# Output of a DFT surrogate for materials that may not exist (not first-principles results)

[an ML model of a learned potential] Si-Sr-O-N glass (cation ratio Si:Sr = 72:28, N/(N+O) = 0.2): density = 3.12 g/cc